ML-r2SCAN+rVV10 predicts that a film of cubic Mo$_3$Ge(100) on pyroxene-type BiGaO$_3$(001) (remark: this method failed a lab check) has an interfacial work of separation of 2.1 J m⁻². ML-r2SCAN+rVV10 gives Pnma TiB(001) on Pnma MoGe2(001) (remark: this method failed a lab check) an interfacial work of separation of 4.1 J m⁻². ML-r2SCAN+rVV10 predicts that R-3m PtCoO2(01-12) on Immm CsS(101) (remark: this method failed a lab check) has an interfacial work of separation of 0.7 J m⁻². ML-r2SCAN+rVV10 gives Fm-3m DyH2(111) on Fm-3m CaS(100), fit 2 (remark: this method failed a lab check) an interfacial work of separation of 0.6 J m⁻².